Machine-learning estimates, not calculations

compound & case & theory & remark & transition level above valence band (0/-1) [eV] \\
\hline
β-silicon nitride & B$_\text{Si}$-Mn$_\text{Si}$ & ML-predicted HSE & shallow levels aren't counted & 1.87 \\